These calculated values have been blurred a little, so none is exact

o-HfO₂ [No. 29], N–Sr complex (N_O–Sr_Hf) by approximate HSE06 (remark: the host may rearrange around N_O–Sr_Hf(+5); N_O–Sr_Hf(+5) may not be converged; the host may rearrange around N_O(+5); N_O(+5) may not be converged) → binding energy of the complex (N_O (q = +5) + Sr_Hf (q = 0) ⇌ (N_O-Sr_Hf) (q = +5), isolated defects minus complex) 1.71 eV